Machine-learning estimates, not calculations

ML-r2SCAN+rVV10 gives the ε-GaSe(0001)/Ba2ZnAs2(110) interface a work of separation per unit area of 0.39 J m⁻².
ML-r2SCAN+rVV10 gives the Nd2O3(0001)/SrIn2O4(001) interface a work of separation per unit area of 1.51 J m⁻².
ML-r2SCAN+rVV10 predicts that P4/nmm TaMoN(001) on Fd-3m ZrMo2(110) has a work of separation per unit area of 3.01 J m⁻².
ML-r2SCAN+rVV10 gives Pnma Co2Si(001) on R-3m Bi(01-12) a work of separation per unit area of 1.91 J m⁻².
ML-r2SCAN+rVV10 predicts that the Ba2MgWO6(100)/CsPbCl3(100) interface has a work of separation per unit area of 1.05 J m⁻².
ML-r2SCAN+rVV10 gives the Ti2O3(0001)/Al4C3(0001) interface (remark: this method failed a lab check: work of separation) a work of separation per unit area of 1.55 J m⁻².
ML-r2SCAN+rVV10 gives the Ho(10-11)/SrY2O4(001) interface (remark: this method failed a lab check: work of separation) a work of separation per unit area of 1.82 J m⁻².
ML-r2SCAN+rVV10 predicts that the PdSi(011)/MoP(10-11) interface has a work of separation per unit area of 2.8 J m⁻².